ML-HSE06 gives the (010) surface plane of indium vanadium molybdenum oxide (InVMoO7) (space group P-1) (from the bulk band edges) an ionization potential of 8.83 eV.
ML-r²SCAN predicts that the (110) surface of La4C3 (space group I-43d) (from the bulk band edges) has an ionization potential of 2.62 eV.
ML-HSE06 gives the (001) surface plane of AgAl2AsSe2 (space group I-4m2) (from the bulk band edges) an ionization potential of 5.32 eV.
ML-r²SCAN predicts that the (001) surface plane of lanthanum indate (LaInO3) (space group Pnma) (from the bulk band edges) has an ionization potential of 5.71 eV.
ML-HSE06 gives the (001) surface plane of magnesium mercury zinc selenide (Mg2HgZn2Se5) (space group I-4m2) (from the bulk band edges) an ionization potential of 6.01 eV.
ML-HSE06 predicts that the (110) surface plane of francium gadolinium cadmium telluride (FrGdCdTe3) (space group Cmcm) (from the bulk band edges) has an ionization potential of 4.29 eV.
ML-r2SCAN+rVV10 predicts that the (001) surface of NbAs3O10 (space group P-4m2) (from the bulk band edges) has an ionization potential of 8.91 eV.
ML-HSE06 gives the (011) surface plane of sulfur dioxide (SO2) (space group P2_12_12_1) (from the bulk band edges) an ionization potential of 8.83 eV.
ML-HSE06 gives the (01-1) surface plane of copper tungstate (CuWO4) (space group P-1) (from the bulk band edges) an ionization potential of 8.38 eV.
ML-HSE06 gives the (010) surface plane of yttrium fluoride (YF3) (space group Pnma) (from the bulk band edges) an ionization potential of 10.65 eV.
ML-r²SCAN predicts that the (201) surface plane of cesium lanthanum sulfate (CsLa(SO4)2) (space group P2_1/c) (from the bulk band edges) has an ionization potential of 7.62 eV.
ML-r²SCAN predicts that the (20-1) surface of ScTaO4 (space group C2/m) (from the bulk band edges) has an ionization potential of 7.13 eV.
ML-r2SCAN+rVV10 gives the (001) surface plane of tin diselenide (SnSe2) (space group P2_1/c) (from the bulk band edges) an ionization potential of 6.12 eV.
ML-r²SCAN predicts that the (10-12) surface plane of strontium calcium nitride (SrCa2N2) (space group P-3m1) (from the bulk band edges) has an ionization potential of 2.49 eV.
ML-r2SCAN+rVV10 gives the (11-1) surface plane of Ca2GeAs2 (space group P2_1/c) (from the bulk band edges) an ionization potential of 3.77 eV.
ML-HSE06 predicts that the (110) surface plane of silver titanium chromium fluoride (AgTiCrF6) (space group C2/c) (from the bulk band edges) has an ionization potential of 5.91 eV.